These calculated values have been blurred a little, so none is exact

A pair made of O incorporated on the S sublattice and Ti incorporated on the Mo sublattice (O_{S}–Ti_{Mo}) in 2H-moly disulfide was studied in approximate DFT-HSE06, where its Ec − ε(0/-1) equals 1.27 eV. A pair made of Mg incorporated on the B sublattice and a H interstitial (Mg_{B}–H_{i}) in boron nitride (BN) (space group F-43m) was studied in approximate DFT-HSE06, where its Ec − ε(+1/0) equals 5.86 eV. A pair made of Mg incorporated on the Cu sublattice and an O vacancy defect (Mg_{Cu}–Vac_{O}) in cuprite red copper oxide was studied in approximate DFT-HSE06 (remark: Mg_Cu–v_O(0) has rearranged away from the named sites), where its Ec − ε(0/-1) equals 0.21 eV. Within approximate DFT-HSE06, a pair made of C incorporated on the O sublattice and Ca incorporated on the Zr sublattice (C_{O}–Ca_{Zr}) in monoclinic zirconium(IV) oxide (remark: the host may rearrange around C_O–Ca_Zr(+2)) is found to have an Ec − ε(+4/+2) of 2.13 eV.